a film of InGaAs₂(112) (P4̄m2) [zincblende (110)] on Y₃GaO₆(110) (Cmc2₁) was studied in ML-r2SCAN+rVV10 with HSE06 band edges, where its valence band step from Y₃GaO₆ to InGaAs₂ equals 2.74 eV.
P2/c YTaO4(001) on Fm-3m CaF2(111) was studied in ML-r2SCAN+rVV10 with HSE06 band edges, where its valence band step from CaF₂ to YTaO₄ equals 2.10 eV.
a film of ZnSiN₂(010) (Pna2₁) on SrN₂O₆(110) (Pa3̄) was studied in ML-r2SCAN+rVV10 with HSE06 band edges, where its valence band step from SrN₂O₆ to ZnSiN₂ equals 2.60 eV.
Within ML-r2SCAN+rVV10 with HSE06 band edges, R-3m BaTiF6(11-20) on Cc Cu2SiS3(010) is found to have a valence band step from Cu₂SiS₃ to BaTiF₆ of -5.31 eV.
a film of La₂O₂S(0001) (P3̄m1) on Sc₂O₃(100) (Ia3̄) was studied in ML-r2SCAN+rVV10 with HSE06 band edges, where its valence band step from Sc₂O₃ to La₂O₂S equals 1.18 eV.
a film of Cu₃NbSe₄(110) (P4̄3m) on ZnS(110) (F4̄3m) was studied in ML-r2SCAN+rVV10 with HSE06 band edges, where its valence band step from ZnS to Cu₃NbSe₄ equals 1.21 eV.
a film of LaAlO₃(011̄2) (R3̄c) on CuAlO₂(101̄0) (P6₃/mmc) was studied in ML-r2SCAN+rVV10 with HSE06 band edges, where its valence band step from CuAlO₂ to LaAlO₃ equals -0.83 eV.
P63/mmc BaAgSb(0001) on I-42d CuInSe2(101) was studied in ML-r2SCAN+rVV10 with HSE06 band edges, where its valence band step from CuInSe₂ to BaAgSb equals 1.01 eV.
a film of Ca₃Ti₂O₇(100) (Cmc2₁) on CuAlTe₂(110) (I4̄2d) was studied in ML-r2SCAN+rVV10 with HSE06 band edges, where its valence band step from CuAlTe₂ to Ca₃Ti₂O₇ equals -2.85 eV.
Fd-3m Si(100) on P63/mmc WS2(0001), fit 2 was studied in ML-r2SCAN+rVV10 with HSE06 band edges, where its valence band step from WS₂ to Si equals 0.25 eV.
Ibam SiS2(010) on Fd-3m Si(110), fit 2 was studied in ML-r2SCAN+rVV10 with HSE06 band edges, where its valence band step from Si to SiS₂ equals -1.76 eV.
Within ML-r2SCAN+rVV10 with HSE06 band edges, Fm-3m HgF2(111) on P3221 SiO2(10-10), fit 2 is found to have a valence band step from SiO₂ to HgF₂ of 0.21 eV.
Within ML-r2SCAN+rVV10 with HSE06 band edges, a film of KPrS₂(0001) (R3̄m) on Ge(100) (Fd3̄m) (remark: 4f levels left out) is found to have a valence band step from Ge to KPrS₂ of -0.81 eV.
a film of TlCl(110) (Pm3̄m) on Bi₂MoO₆(100) (Pca2₁), coincidence cell 4 was studied in ML-r2SCAN+rVV10 with HSE06 band edges, where its valence band step from Bi₂MoO₆ to TlCl equals 1.23 eV.
a film of Ag₂MoO₄(110) (Fd3̄m) on HfSe₂(0001) (P3̄m1) was studied in ML-r2SCAN+rVV10 with HSE06 band edges, where its valence band step from HfSe₂ to Ag₂MoO₄ equals -0.50 eV.
Within ML-r2SCAN+rVV10 with HSE06 band edges, a film of Xe(100) (Fm3̄m) on Sb₂Te₃(0001) (R3̄m) is found to have a valence band step from Sb₂Te₃ to Xe of -3.36 eV.